bilayer CoOCl / ML-r2SCAN+rVV10 (remark: this method failed a lab check) / work of separation W_sep 0.244 J/m²
bilayer CuI(OH) / ML-r2SCAN+rVV10 (remark: this method failed a lab check) / work of separation W_sep 0.347 J/m²
Cd(OH)2 homobilayer / ML-r2SCAN+rVV10 (remark: this method failed a lab check) / work of separation W_sep 0.549 J/m²
bilayer NiI2O8 / ML-r2SCAN+rVV10 (remark: this method failed a lab check) / work of separation W_sep 0.502 J/m²
TiAs2S7 homobilayer / ML-r2SCAN+rVV10 (remark: this method failed a lab check) / work of separation W_sep 0.251 J/m²
NbS2Br2 homobilayer / ML-r2SCAN+rVV10 (remark: this method failed a lab check) / work of separation W_sep 0.224 J/m²
GaTe homobilayer / ML-r2SCAN+rVV10 (remark: this method failed a lab check) / work of separation W_sep 0.232 J/m²
Sb2Se homobilayer / ML-r2SCAN+rVV10 (remark: this method failed a lab check) / work of separation W_sep 0.390 J/m²
AlTe homobilayer / ML-r2SCAN+rVV10 (remark: this method failed a lab check) / work of separation W_sep 0.215 J/m²
VTe(TeH)2 homobilayer / ML-r2SCAN+rVV10 (remark: this method failed a lab check) / work of separation W_sep 0.326 J/m²
Bi3Te4 homobilayer / ML-r2SCAN+rVV10 (remark: this method failed a lab check) / work of separation W_sep 0.332 J/m²
Ni(OH)2 homobilayer / ML-r2SCAN+rVV10 (remark: this method failed a lab check) / work of separation W_sep 0.643 J/m²
CdP4N2H4Cl2 homobilayer / ML-r2SCAN+rVV10 (remark: this method failed a lab check) / work of separation W_sep 0.329 J/m²
bilayer SnAsS3 / ML-r2SCAN+rVV10 (remark: this method failed a lab check) / work of separation W_sep 0.294 J/m²
GePt homobilayer / ML-r2SCAN+rVV10 (remark: this method failed a lab check) / work of separation W_sep 0.486 J/m²
NiPS3 homobilayer / ML-r2SCAN+rVV10 (remark: this method failed a lab check) / work of separation W_sep 0.276 J/m²
WCu2Se4 homobilayer / ML-r2SCAN+rVV10 (remark: this method failed a lab check) / work of separation W_sep 0.311 J/m²
Na2Pt(OH)6 homobilayer / ML-r2SCAN+rVV10 (remark: this method failed a lab check) / work of separation W_sep 0.620 J/m²
bilayer CaHI / ML-r2SCAN+rVV10 (remark: this method failed a lab check) / work of separation W_sep 0.229 J/m²
Hf5P2Te4 homobilayer / ML-r2SCAN+rVV10 (remark: this method failed a lab check) / work of separation W_sep 0.379 J/m²
FeI2 homobilayer / ML-r2SCAN+rVV10 (remark: this method failed a lab check) / work of separation W_sep 0.216 J/m²
bilayer CrCu2Se4 / ML-r2SCAN+rVV10 (remark: this method failed a lab check) / work of separation W_sep 0.354 J/m²
NbOF3 homobilayer / ML-r2SCAN+rVV10 (remark: this method failed a lab check) / work of separation W_sep 0.341 J/m²
Sc3Se4 homobilayer / ML-r2SCAN+rVV10 (remark: this method failed a lab check) / work of separation W_sep 0.313 J/m²